According to ML-r2SCAN+U+rVV10, monoclinic Ag$_{2}$Ga(TeO$_{4}$)$_{2}$·6H$_{2}$O (P2$_{1}$/c, No. 14) has a formation energy of -1.08 eV/atom.
At the ML-DFT-r2SCAN level, orthorhombic Mg$_{3}$V$_{2}$O$_{8}$ (Cmce, No. 64) shows a formation energy of -2.84 eV/atom.
At the ML-DFT-r2SCAN level, tetragonal Mg$_{2}$GeAs$_{2}$Ir$_{2}$Pd$_{4}$ (I4/mmm, No. 139) shows a formation energy of -0.49 eV/atom.
At the ML-r2SCAN+U level, CaMn3Ge2O8 (Pnma) shows a formation energy of -2.22 eV/atom.
At the ML-DFT-r2SCAN level, orthorhombic NaBe$_{4}$P$_{3}$ (Cmcm, No. 63) shows a formation energy of -0.42 eV/atom.
According to ML-r2SCAN+U, triclinic Ca$_{6}$La$_{2}$Mn$_{7}$CrO$_{24}$ (P-1, No. 2) has a formation energy of -2.70 eV/atom.
At the ML-DFT-r2SCAN level, rhombohedral Ba$_{6}$Ta$_{5}$Si$_{3}$B$_{6}$C$_{3}$ (R-3m, No. 166) shows a formation energy of -0.40 eV/atom.
According to ML-DFT-r2SCAN, Sr3N2 (C2/m) has a formation energy of -0.63 eV/atom.
At the ML-r2SCAN+U level, monoclinic V$_{2}$FeAuF$_{6}$ (C2/m, No. 12) shows a formation energy of -2.31 eV/atom.
According to ML-DFT-r2SCAN, Sr3CrGe4AuS9 (Cmcm) has a formation energy of -1.07 eV/atom.
According to ML-DFT-r2SCAN, monoclinic BaGa$_{2}$GeSe$_{6}$ (C2, No. 5) has a formation energy of -0.97 eV/atom.
At the ML-DFT-r2SCAN level, tetragonal Ba$_{4}$Co$_{8}$IrRu$_{3}$Pt$_{4}$ (P4/nmm, No. 129) shows a formation energy of -0.12 eV/atom.
According to ML-r2SCAN+U, monoclinic Zn$_{2}$V$_{2}$O$_{5}$ (Pc, No. 7) has a formation energy of -2.13 eV/atom.
At the ML-DFT-r2SCAN level, tetragonal LiMnCl$_{2}$ (I4$_{1}$/amd, No. 141) shows a formation energy of -1.53 eV/atom.
According to ML-DFT-r2SCAN, Mn24Fe5 (Fmm2) has a formation energy of 0.08 eV/atom.
According to ML-DFT-r2SCAN, hexagonal Sr$_{7}$Y$_{3}$ (P6$_{3}$mc, No. 186) has a formation energy of 0.09 eV/atom.